Machine-learning estimates, not calculations

Fm-3m Pt(100) on R-3m KLaO2(10-14)
functional: ML-r2SCAN+rVV10
remark: this method failed a lab check: work of separation
work of separation: 1.13 J/m²

GaO2H(100) [Pnma] grown on AgCuS(001) [Cmcm]
functional: ML-r2SCAN+rVV10
work of separation: 0.46 J/m²

ThRh3(100) [Pm-3m] grown on YSi(111) [Cmcm]
functional: ML-r2SCAN+rVV10
work of separation: 4.03 J/m²

Cu(110) [Fm-3m] grown on C(111) [Fd-3m]
functional: ML-r2SCAN+rVV10
remark: this method failed a lab check: work of separation
work of separation: 3.37 J/m²

Fm-3m Ir(111) on Pm-3m LaZn(110)
functional: ML-r2SCAN+rVV10
work of separation: 4 J/m²

Ti2GaC(0001) [P6_3/mmc] grown on Pt2Te3(0001) [R-3m]
functional: ML-r2SCAN+rVV10
work of separation: 2.57 J/m²

InSb(111)A [F-43m] grown on PrBr3(10-10) [P6_3/m]
functional: ML-r2SCAN+rVV10
work of separation: 0.29 J/m²

B(10-11) [R-3m] grown on SeO2(100) [P4_2/mbc]
functional: ML-r2SCAN+rVV10
work of separation: 2.92 J/m²

CoSi2(110) [Fm-3m] grown on Cu2CdSnTe4(001) [I-42m]
functional: ML-r2SCAN+rVV10
remark: this method failed a lab check: work of separation
work of separation: 1.19 J/m²

Mo2C(101) [Pbcn] grown on WC(10-10) [P-6m2]
functional: ML-r2SCAN+rVV10
work of separation: 4.96 J/m²

Fe2B(211) [I4/mcm] grown on VRh3(110) [Pm-3m]
functional: ML-r2SCAN+rVV10
work of separation: 4.78 J/m²

Fm-3m Cu(100) on Cmcm Gd3NbO7(010)
functional: ML-r2SCAN+rVV10
remark: this method failed a lab check: work of separation
work of separation: 0.89 J/m²

Ti2N(110) [P4_2/mnm] grown on KAuO2(011) [Pmmm]
functional: ML-r2SCAN+rVV10
remark: this method failed a lab check: work of separation
work of separation: 6.84 J/m²

TlBiS2(0001) [R-3m] grown on NaBr(100) [Fm-3m]
functional: ML-r2SCAN+rVV10
work of separation: 0.19 J/m²

ScRh3(111) [Pm-3m] grown on HfMo2(111) [Fd-3m]
functional: ML-r2SCAN+rVV10
work of separation: 5.2 J/m²

interface between CoAl(110) and Mo2N(101)
functional: ML-r2SCAN+rVV10
remark: this method has passed no lab check, and failed one on pairs that react
work of separation: 3.48 J/m²

Pb(111) [Fm-3m] grown on Cu3Al(001) [Pmmn]
functional: ML-r2SCAN+rVV10
work of separation: 1.72 J/m²

interface between Ag(111) and ZrSi2(001)
functional: ML-r2SCAN+rVV10
remark: this method has passed no lab check, and failed one on pairs that react
work of separation: 2.01 J/m²

NiAl(110) on Ti-ended Ti2SnC(0001) (211 MAX structure)
functional: ML-r2SCAN+rVV10
remark: this method has passed no lab check, and failed one on pairs that react
work of separation: 4.13 J/m²

interface between Tl(0001) and NaCl(110)
functional: ML-r2SCAN+rVV10
remark: this method failed a lab check: a work of adhesion's change between two substrates
work of separation: 0.35 J/m²

Al(111) [Fm-3m] grown on SrCl2(110) [Fm-3m]
functional: ML-r2SCAN+rVV10
remark: this method failed a lab check: work of separation
work of separation: 0.31 J/m²

SnS(100) [Pnma] grown on CaMg2N2(0001) [P-3m1]
functional: ML-r2SCAN+rVV10
work of separation: 0.55 J/m²

Fm-3m PtSn2(110) on I41/amd WB(112)
functional: ML-r2SCAN+rVV10
work of separation: 1.98 J/m²

InS(100) [Pnnm] grown on Sr3Ti2O7(001) [I4/mmm]
functional: ML-r2SCAN+rVV10
work of separation: 0.41 J/m²

Ti3B4(001) [Immm] grown on La2O3(0001) [P-3m1]
functional: ML-r2SCAN+rVV10
remark: this method failed a lab check: work of separation
work of separation: 1.87 J/m²

Pm-3m MgAg(100) on Fdd2 Sr3As4(110)
functional: ML-r2SCAN+rVV10
remark: this method failed a lab check: work of separation
work of separation: 1.08 J/m²

P63/mmc Ti2AlC(0001) on Pm-3m Ti3AlN(111)
functional: ML-r2SCAN+rVV10
work of separation: 5.12 J/m²

YAg(100) [Pm-3m] grown on SrPo(100) [Fm-3m]
functional: ML-r2SCAN+rVV10
remark: this method failed a lab check: work of separation
work of separation: 0.95 J/m²

Bi2Ir2O7(100) [Fd-3m] grown on AuZn(100) [Pm-3m]
functional: ML-r2SCAN+rVV10
work of separation: 2.7 J/m²

Pnma TcP3(100) on Fm-3m KCl(100)
functional: ML-r2SCAN+rVV10
work of separation: 0.25 J/m²

R-3m Sb(01-15) on I-42d SiO2(101)
functional: ML-r2SCAN+rVV10
remark: this method failed a lab check: work of separation
work of separation: 1.13 J/m²

P42/ncm AuBr(001) on F-43m VFeSb(100)
functional: ML-r2SCAN+rVV10
work of separation: 1.25 J/m²